Calculated results with some random noise added

Within approximate HSE06, the Hf_Ga-V_Ga complex in β-Ga2O3 (remark: Hf_Ga–v_Ga can rearrange into a lower defect; v_Ga can rearrange into a lower defect) is found to have a defect-pair binding energy for Hf_Ga(+1) + v_Ga(-3) → Hf_Ga–v_Ga(-2) of 1.34 eV.

Within approximate HSE06, Zr on the Hf site beside Sn on the Hf site in monoclinic HfO2 is found to have a neutral complex dissociation energy of 0.12 eV.

The nearest-neighbour pair of substitutional W on the In site and Hf on the In sublattice in InGaZnO4 [P2/m] (an ordered alloy) was studied in approximate HSE06 (remark: Hf_In–W_In(+4) may not be converged; W_In(+3) may not be converged), where its binding energy evaluated at mid-gap equals -0.52 eV.

Within approximate HSE06, the Mg_Si-V_O complex in alpha-quartz SiO2 (remark: the host may rearrange around Mg_Si–v_O(+2); a lower state of Mg_Si–v_O(+2) may be missing; Mg_Si–v_O(+2) may not be converged; the host may rearrange around Mg_Si(+1); a lower state of Mg_Si(+1) may be missing) is found to have a binding energy evaluated at the valence band's top of 2.1 eV.

A vacancy left by a missing Ge atom adjacent to Si on the Ge sublattice in rutile GeO2 [P42/mnm] was studied in approximate HSE06 (remark: Si_Ge–v_Ge can rearrange into a lower defect; v_Ge can rearrange into a lower defect), where its stabilization energy of the pair in Si_Ge(0) + v_Ge(-2) → Si_Ge–v_Ge(-2) equals 0.29 eV.